Surrogate-model predictions

## ScSe(100) (Fm$\bar{3}$m)/SrNb$_2$O$_6$(010) (P2$_1$/c) stack
ML-predicted r2SCAN+rVV10 results
remark: this method failed a lab check: work of separation
work of separation: 1.08 J/m²

## P6/mmm ScB2(11-20) on Fm-3m YB12(100)
ML-predicted r2SCAN+rVV10 results
work of separation: 4.54 J/m²

## Ti$_2$AlN(0001) (P6$_3$/mmc)/RbI(110) (Fm$\bar{3}$m) stack
ML-predicted r2SCAN+rVV10 results
remark: this method failed a lab check: work of separation
work of separation: 0.55 J/m²

## scheelite-structured CaMoO$_4$(001)–Ta(110) interface
ML-predicted r2SCAN+rVV10 results
remark: this method failed a lab check: a work of adhesion's change between two substrates
work of separation: 2.26 J/m²

## ScSe(100) (Fm$\bar{3}$m)/LaZn$_5$(0001) (P6/mmm) stack
ML-predicted r2SCAN+rVV10 results
work of separation: 1.36 J/m²

## TaC(100) (Fm$\bar{3}$m)/VTc(111) (Pm$\bar{3}$m) stack
ML-predicted r2SCAN+rVV10 results
work of separation: 3.2 J/m²

## KI(110) (Fm$\bar{3}$m)/Ba$_2$NF(01$\bar{1}$2) (R$\bar{3}$m) stack
ML-predicted r2SCAN+rVV10 results
work of separation: 0.27 J/m²

## SrNbO$_3$(100) (Pnma)/SrZrO$_3$(001) (Pnma) stack
ML-predicted r2SCAN+rVV10 results
remark: this method failed a lab check: work of separation
work of separation: 2.88 J/m²

## Pnnm FeAs2(001) on F-43m ScNiSb(110)
ML-predicted r2SCAN+rVV10 results
work of separation: 2.17 J/m²

## ThSiO$_4$(100) (I4$_1$/amd)/CaCrO$_4$(100) (I4$_1$/amd) stack
ML-predicted r2SCAN+rVV10 results
work of separation: 1.46 J/m²

## Cmcm La3TaO7(110) on Pmn21 Ag3AsS4(010)
ML-predicted r2SCAN+rVV10 results
work of separation: 0.76 J/m²

## Nb$_4$O$_5$(201) (P4$_2$/nmc)/TlInS$_2$(0001) (P6$_3$/mmc) stack
ML-predicted r2SCAN+rVV10 results
remark: this method failed a lab check: work of separation
work of separation: 0.46 J/m²